# Estimates from a network trained on simulations

ML-r²SCAN+rVV10 with HSE06 band edges gives the N_Te defect in SSb2Te2 (#166) (remark: further charges may be stable) an acceptor ionization energy (−/0) of 0.00 eV.